# Machine-learning estimates for known or invented materials

Formula, Space group, Theory, Formation enthalpy [eV atom⁻¹]
CoSr₄P₂, I4̄2d, ML-r2SCAN+rVV10, -0.75
RbSb₆XeF₂₇, C2/c, ML-r2SCAN+rVV10, -2.46
PbZrBr₂Cl₄, R3̄, ML-r2SCAN+rVV10, -1.72
ScZnNaSe₃, Cmcm, ML-r2SCAN+rVV10, -1.44
MgAgBaF₇, P2₁/c, ML-r2SCAN, -2.91
PdSrO, P2/m, ML-r2SCAN, -1.69
Bi₂PdLi₅, P4̄m2, ML-r2SCAN, -0.56
Au₂Ni₄InAlZr, F4̄3m, ML-r2SCAN, -0.34